ML-r²SCAN+rVV10 predicts that Sr$_{3}$SeS$_{2}$ (Fd$\bar{3}$m) has an electron effective mass of 0.43 m_0.

ML-DFT-r2SCAN predicts that a neutral N vacancy ($\mathrm{V_{N}}$) in Hf$_{5}$C$_{3}$N$_{2}$ (R$\bar{3}$m) (N-rich) has a defect formation energy of 3.63 eV.

ML-DFT-r2SCAN predicts that the (111) surface of InBa (Pm$\bar{3}$m) has a work function of 2.77 eV.

ML-DFT-r2SCAN gives V$_{4}$BiN$_{4}$ (I4/m) a shear modulus of elasticity of 90 GPa.

ML-r²SCAN+rVV10 predicts that the Pt(001)/Zr-terminated ZrB$_{2}$(0001) (aluminium diboride type) interface (remark: this method failed a lab check) has a work of separation of 6.20 J/m^2.

ML-r²SCAN+rVV10 gives SrBi2O6 (P-31m) an E$_{form}$ of -1.55 eV/atom.

ML-DFT-r2SCAN predicts that the (11$\bar{1}$) surface of MoTi$_{7}$La$_{8}$O$_{24}$ (P$\bar{1}$) has a specific surface energy of 1.30 J/m^2.

ML-r²SCAN and HSE06 gives ScMnBi$_{2}$O$_{6}$ (C2/c) an ε(0) of 39.5.

ML-DFT-r2SCAN gives In$_{6}$Rh$_{5}$ (Immm) an E$_{form}$ of -0.48 eV/atom.

ML-r²SCAN+rVV10 gives bilayer La$_{2}$PBr$_{2}$ (remark: this method failed a lab check) a work of separation of 0.203 J/m^2.

an ML model of a dielectric-dependent hybrid+SOC gives the junction between β-AlYO$_{3}$ and β-(In$_{x}$Ga$_{1-x}$)$_{2}$O$_{3}$ (x = 0.125), (001) orientation, at the in-plane lattice constant of β-Al$_{0.75}$Ga$_{1.25}$O$_{3}$ (remark: this method failed a lab check) a valence-band offset (β-AlYO$_{3}$ minus β-In$_{0.25}$Ga$_{1.75}$O$_{3}$) of -0.13 eV.

ML-DFT-r2SCAN gives BaGa2Sn (P-3m1) an estimated electronic band gap of 0.00 eV.

ML-r²SCAN with HSE06 band edges gives interstitial Si in Ga2SiS (I-42d) (remark: further charges may be stable) a transition level ε(+1/0) measured from the VBM of 0.98 eV.

ML-r²SCAN+rVV10 predicts that a SrS(100)/MgAu(111) junction (remark: this method failed a lab check) has a work of separation of 0.89 J/m^2.

ML-r²SCAN+U gives PmLiI$_{4}$ (Imma) (at 300 K) a phonon thermal conductivity of the isotopically pure crystal of 0.57 W/m·K.

ML-DFT-HSE06 gives PtIrNi$_{12}$Al$_{4}$ (Pm$\bar{3}$m) an estimated electronic band gap of 0.00 eV.

ML-DFT-r2SCAN predicts that the Hf$_{3}$Si$_{2}$/AlGaN$_{2}$(0001) contact has a specific interface energy γ$_{i}$ of 0.11 J/m^2.

ML-HSE06+SOC predicts that the junction between In$_{0.125}$Al$_{0.8125}$Ga$_{0.0625}$As$_{0.125}$P$_{0.875}$ and AlAs$_{1-x}$P$_{x}$ (x = 0.875), (001) orientation, at the in-plane lattice constant of GaP (remark: this method failed a lab check) has a valence-band offset (In$_{0.125}$Al$_{0.8125}$Ga$_{0.0625}$As$_{0.125}$P$_{0.875}$ minus AlAs$_{0.125}$P$_{0.875}$) of 0.18 eV.

ML-r²SCAN+rVV10 with HSE06 band edges predicts that trigonal SiO$_{2}$(10$\bar{1}$0)/AlGa$_{3}$N$_{4}$(010) [wurtzite (11-20)] has a valence-band offset (SiO$_{2}$ minus AlGa$_{3}$N$_{4}$) of -2.27 eV.

ML-r²SCAN with hybrid band edges predicts that an amorphous Ba$_{0.9}$Si$_{0.1}$O$_{1.1}$ gate dielectric on Ge (remark: a learned potential made the glass; this method failed a lab check) has a conduction band offset (Ba$_{0.9}$Si$_{0.1}$O$_{1.1}$ relative to Ge) of 1.91 eV.

ML-DFT-r2SCAN gives Ti$_{3}$Ho$_{3}$Li$_{4}$O$_{12}$Cl (P$\bar{4}$3n) a bulk modulus K of 91 GPa.

ML-DFT-r2SCAN predicts that the (110) surface of Be$_{3}$MnP$_{4}$ (C222$_{1}$) has an ionization potential (IP) of 5.22 eV.

ML-DFT-r2SCAN gives Lu$_{4}$Y$_{3}$La$_{9}$Si$_{2}$ (P2/c) a bare plasma frequency ω$_{pl}$ of 1.61 eV.

ML-DFT-r2SCAN gives Al$_{0.71}$Si$_{0.15}$Y$_{0.14}$O$_{x}$ glass (remark: a learned potential made the glass) a dielectric constant κ (static) of 9.1.

ML-r²SCAN+rVV10 predicts that silicon niobium oxynitride glass (Si$_{0.79}$Nb$_{0.21}$O$_{1.052}$N$_{0.702}$) (remark: a learned potential made the glass) has a ΔE$_{form}$ of -2.09 eV/atom.

ML-DFT-HSE06 gives CdLi$_{4}$N$_{2}$ (C2/m) an estimated electronic band gap of 1.21 eV.

ML-DFT-r2SCAN predicts that Ba$_{12}$Sc$_{6}$AgGePd$_{11}$ (Immm) has a shear modulus of elasticity of 12.7 GPa.

ML-DFT-r2SCAN gives GeTe (P6$_{3}$/mmc) a bare plasma frequency ω$_{pl}$ of 2.37 eV.

ML-r²SCAN+U predicts that CsNa8Tl3Cr4O16 (P-1) has an estimated electronic band gap of 1.12 eV.

ML-r²SCAN+rVV10 predicts that monolayer MoSSe (S side down) on Mo(111) has an ideal work of separation (unrelaxed) of 2.41 J/m^2.

ML-HSE06+SOC predicts that InAs0.125P0.875/In0.5Al0.25Ga0.25As0.875Sb0.125 on In0.125Al0.875Sb(001) (remark: this method failed a lab check) has a conduction-band offset (In$_{0.5}$Al$_{0.25}$Ga$_{0.25}$As$_{0.875}$Sb$_{0.125}$ minus InAs$_{0.125}$P$_{0.875}$) of -0.06 eV.

ML-r²SCAN, averaged at 300 K, over all directions predicts that Al$_{4}$SrRaO$_{8}$ (Imm2) has a ⟨m$_{h}$*⟩ of 5.8 m_0.